Estimates from a network trained on simulations for materials that may not exist:

Formula & Method & Remark & Electron barrier from the first layer into the second [eV] \\
\hline
In$_{0.125}$Al$_{0.5}$Ga$_{0.375}$As$_{0.9375}$P$_{0.0625}$/InGaAs (In fraction 0.25) heterojunction grown on GaAs(001) & ML-HSE06 with spin–orbit coupling & this method failed a lab check & -0.57 \\
GaAsSb (Sb fraction 0.8125)/Cd$_{0.0625}$Mg$_{0.9375}$S$_{0.4375}$Se$_{0.5625}$ heterojunction grown on Zn$_{0.625}$Cd$_{0.375}$Se(001) & ML-HSE06 with spin–orbit coupling & this method failed a lab check & 0.17 \\
AlAsSb (Sb fraction 0.6875)/InGaAs (In fraction 0.9375) heterojunction grown on InAs(001) & ML-HSE06 with spin–orbit coupling & this method failed a lab check & -1.19 \\
Zn$_{0.125}$Cd$_{0.1875}$Mg$_{0.6875}$Se/In$_{0.875}$Al$_{0.125}$As$_{0.9375}$Sb$_{0.0625}$ heterojunction grown on InP(001) & ML-HSE06 with spin–orbit coupling & this method failed a lab check & -0.74 \\
SiSn (Sn fraction 0.03125)/SiGe (Ge fraction 0.6875) heterojunction grown on Si$_{0.25}$Ge$_{0.75}$(001) & ML-HSE06 with spin–orbit coupling & this method failed a lab check & 0.57 \\
Ge/AlAsP (P fraction 0.4375) heterojunction grown on Al$_{0.4375}$Ga$_{0.5625}$As(001) & ML-HSE06 with spin–orbit coupling & this method failed a lab check & -0.21 \\
Al$_{0.6875}$Ga$_{0.3125}$As$_{0.75}$P$_{0.25}$/ZnS heterojunction grown on Si(001) & ML-HSE06 with spin–orbit coupling & this method failed a lab check & 0.09 \\
In$_{0.125}$Ga$_{0.875}$As$_{0.5625}$Sb$_{0.4375}$/Zn$_{0.375}$Cd$_{0.25}$Mg$_{0.375}$Se heterojunction grown on GaP$_{0.375}$Sb$_{0.625}$(001) & ML-HSE06 with spin–orbit coupling & this method failed a lab check & 0.15 \\
In0.9375Ga0.0625As0.75Sb0.25/In0.1875Al0.8125As0.625Sb0.375 on InAs(110) & ML-HSE06 with spin–orbit coupling & this method failed a lab check & 0.94 \\
GaAs0.0625Sb0.9375/In0.25Al0.75As0.625Sb0.375 on GaSb(110) & ML-HSE06 with spin–orbit coupling & this method failed a lab check & 0.10 \\
ZnTe/HgMgSe (Hg fraction 0.625) heterojunction grown on InP(001) & ML-HSE06 with spin–orbit coupling & this method failed a lab check & -1.58 \\
InGaAs (In fraction 0.5625)/InAlAs (In fraction 0.8125) heterojunction grown on InAs(001) & ML-HSE06 with spin–orbit coupling & this method failed a lab check & 0.18 \\